Ta (Im-3m), dilute P solute by ML-r2SCAN -> heat of solution from its element -0.7 eV
P (Cmce, No. 64), dilute solid solution of lanthanum by ML-r2SCAN+rVV10 -> heat of solution from its element -1.0 eV
body-centered tetragonal In, dilute solid solution of ruthenium by ML-r2SCAN -> heat of solution from its element 1.3 eV
Nb (R-3m, No. 166), dilute solid solution of germanium by ML-r2SCAN+rVV10 -> heat of solution from its element -1.0 eV
Ir (Fm-3m, No. 225), dilute solid solution of copper by ML-r2SCAN -> heat of solution from its element 0.5 eV
Al (Fd-3m, No. 227), dilute solid solution of ruthenium by ML-r2SCAN -> heat of solution from its element -1.9 eV
Sn (P63/mmc, No. 194), dilute solid solution of copper by ML-r2SCAN -> heat of solution from its element 1.2 eV
Ti (P63/mmc, No. 194), dilute solid solution of zinc by ML-r2SCAN -> heat of solution from its element -0.3 eV